Values estimated by a neural network for possibly hypothetical materials.

Task: estimate the ML-r2SCAN with HSE06 band edges result for interstitial La in LaLuO3 in Cm (remark: further charges may be stable).
Answer: (+/0) charge transition level above the VBM 4.59 eV

Q: What does ML-DD-RSH-CAM give for the point defect As$_{\mathrm{Te}}$ in cadmium telluride in F$\bar{4}$3m (remark: further charges may be stable)?
A: The (+/0) charge transition level above the VBM is 0.14 eV.

Task: estimate the ML-DD-RSH-CAM result for the point defect V$_{\mathrm{F}}$ in MoTmS$_{4}$F in C2/m (remark: further charges may be stable; 4f levels left out).
Answer: (+/0) charge transition level above the VBM 2.24 eV

Q: What does ML-r2SCAN+rVV10 with HSE06 band edges give for the point defect Te$_{\mathrm{Hg}}$ in HgMg$_{2}$Te$_{3}$ in Cc (remark: further charges may be stable)?
A: The (+/0) charge transition level above the VBM is 0.62 eV.

Task: estimate the ML-HSE06 result for the point defect Cl$_{\mathrm{O}}$ in PdGeO$_{4}$ in C2/m (remark: further charges may be stable).
Answer: (+/0) charge transition level above the VBM 2.14 eV

Task: estimate the ML-r2SCAN+rVV10 with HSE06 band edges result for the point defect N$_{\mathrm{O}}$ in Mg$_{4}$As$_{4}$S$_{15}$O$_{3}$ in Amm2 (remark: further charges may be stable).
Answer: (+/0) charge transition level above the VBM 0.22 eV

Task: estimate the ML-r2SCAN with HSE06 band edges result for the point defect H$_{\mathrm{i}}$ in zinc indate in Fd$\bar{3}$m (remark: further charges may be stable).
Answer: (+/0) charge transition level above the VBM 2.92 eV

Q: What does ML-HSE06 give for the point defect Cl$_{\mathrm{O}}$ in bodieite (Bi$_{2}$SO$_{10}$Te$_{2}$) (remark: further charges may be stable)?
A: The (+/0) charge transition level above the VBM is 3.13 eV.

Task: estimate the ML-r2SCAN+rVV10 with HSE06 band edges result for N on O's site in Cd3Se2O in Cc (remark: further charges may be stable).
Answer: (+/0) charge transition level above the VBM 0.21 eV

Task: estimate the ML-r2SCAN with HSE06 band edges result for O vacancy in Ba4Ta2O9 in P63/m (remark: further charges may be stable).
Answer: (+/0) charge transition level above the VBM 3.84 eV

Task: estimate the ML-HSE06 result for the point defect V$_{\mathrm{S}}$ in KSbS$_{2}$ in P$\bar{1}$ (remark: further charges may be stable).
Answer: (+/0) charge transition level above the VBM 1.05 eV

Q: What does ML-HSE06 give for the point defect C$_{\mathrm{B}}$ in MgCaB$_{14}$ in Imma (remark: further charges may be stable)?
A: The (+/0) charge transition level above the VBM is 1.73 eV.